Rough figures, taken from calculations and perturbed at random.

For the H_i–H_i complex in θ-Al2O3 (C2/m), approximate PBE0 gives the (2+/0) thermodynamic transition level above the valence band edge as 4.0 eV.
For Cl in Au at 400 K, approximate r²SCAN gives the grain boundary segregation free energy as -0.4 eV.
With approximate r²SCAN, the impurity segregation energy (interface minus bulk In0.25Ga0.75N) for Se_N at the In0.25Ga0.75N/GaN(0001) interface (0.95×10¹⁴ per cm²) is -0.22 eV.
At the approximate r²SCAN level, the lowest site segregation energy ΔE_seg for W alloyed with Pb (T = 650 K) is -2.74 eV.
The change in n-type Schottky barrier height obtained with approximate r2SCAN (Ansatz, unrelaxed) for the C dopant occupying Si site 4 in plane 2 of an amorphous Ti0.50Si0.50 contact to Si (3 Ti and 3 Si nearest neighbors, sample 14) is -0.1 eV.
We report the approximate HSE metastable (2+/1+) thermodynamic transition level above the valence band edge for the O_N–Va_N complex in c-BN (remark: O_N–v_N can rearrange into a lower defect) as about 3.5 eV.
Approximate PBE0 puts the pairing energy (> 0 is attractive) for (Va_O-Va_O) (q = +4) formed from Va_O (q = +2) + Va_O (q = +2) for the Va_O–Va_O complex in α-quartz GeO2 (remark: v_O–v_O(+4) may not be converged) at about 0.37 eV.
In approximate HSE, the band offset VBM(Si0.5Ge0.5) − VBM(Si) associated with the interface of Si0.5Ge0.5 on Si(111) (remark: the alloy is an ordered stand-in) is 0.46 eV.
In this work, the band offset VBM(PbHfO3) − VBM(Ba0.5Pb0.5Sn0.5Ti0.5O3) for the PbHfO3/Ba0.5Pb0.5Sn0.5Ti0.5O3 heterojunction grown on PbHfO3(001) at the approximate dielectric-dependent hybrid with spin–orbit coupling level is about 0.67 eV.
The table lists the approximate HSE pairing energy (> 0 is attractive) for neutral defects for the C_N–Zn_Al complex in 2H-AlN as about 0.97 eV.
The approximate r²SCAN impurity segregation energy (interface minus bulk Si0.5Ge0.5) for Cu_i at the Si0.5Ge0.5/Ge(001) heterointerface (0.78×10¹⁴ per cm²) (remark: another sort of site lies lower; the alloy is an ordered stand-in) is 0.08 eV.
